A fitted model's guesses for possibly hypothetical materials (not simulated directly).

compound  symmetry  functional  hole eff. mass [m0]
Mn7Sb5O16  P21/c  ML-r2SCAN+U  9.4
C6H14Cl4N4  Pnnm  ML-r2SCAN+rVV10  4.7
Ba2BiVO6  Cmc21  ML-r2SCAN  4.8
RbZn2(ScO3)Br2  P21  ML-r2SCAN  2.52